Estimates, from a fitted model

For each compound: ML-estimated average atomic volume [Å³ per atom]; ML-estimated Debye temperature [K]; ML-estimated melting point [kelvins]; ML-estimated room-temperature thermal conductivity [W/(m K)]; ML-estimated highest optical phonon frequency [cm^-1]
CsNa6B2O6F (Pnma, #62) = 13.52, 382, 1160, 1.28, 1336
KTaTi3O9 = 13.64, 438, 1825, 1.91, 941
DyGa2Ge2 = 20.2, 276, 1052, 25.3, 241
GdH3CClO7 = 11.27, 330, 727, 1.73, 2676
Sr3Pt4 = 23.2, 207, 1638, 25.6, 185
K3Co4P12O36 = 13.34, 433, 1064, 2.51, 1268
Na2Os5AuO11 = 11.58, 338, 1541, 6.9, 748
Sb0.96P0.04 = 29.9, 206, 770, 12.2, 192
H1.5CoF1.5 = 9.02, 411, 668, 6.9, 2191
Eu2ErPS5 = 23.0, 256, 1475, 1.14, 452
AgSmS2 = 22.3, 242, 1502, 0.94, 279
Cu6SbSe6 = 20.1, 213, 958, 0.84, 231
AsIF8 (Pcca, #54) = 15.82, 177, 336, 1.09, 790
Ba2FeInO5 = 15.81, 356, 1869, 3.18, 686
Ti4Mn2O = 13.57, 453, 1717, 6.6, 521
NNb3(BiO3)4 = 13.70, 316, 1348, 1.08, 949
NaY3GeSe7 = 23.7, 244, 1397, 0.86, 288
V10H3Br6NO = 15.67, 279, 1216, 2.22, 1097
CeTi = 25.4, 181, 1193, 10.5, 185
SnAs2S7 = 24.6, 209, 660, 1.72, 441
CsRbBr2 = 40.7, 138, 889, 0.93, 90.3
RhCuGa5O10 = 10.38, 504, 1696, 4.49, 778
Yb3B7BrO13 = 11.03, 492, 1523, 4.36, 1469
Pt3Pb2Se2 = 21.5, 155, 1080, 4.08, 207
KLa9Ir4O24 = 14.12, 346, 1870, 2.24, 725
CsPt2P3O12 = 13.92, 343, 1200, 5.1, 1114
Ta2RhO6 (P2_1/c, #14) = 11.52, 442, 1977, 5.4, 877
Hf9Ta4B = 20.0, 213, 2024, 14.0, 369
Ba1.35La1.25Ca0.1Zn0.3Pd3O7.1 = 14.01, 341, 1680, 3.15, 624
TlAgS2 = 25.0, 169, 885, 1.06, 314
NaEr2Cu3Se5 = 21.5, 230, 1361, 1.14, 225
YBrO = 20.2, 261, 1657, 3.88, 528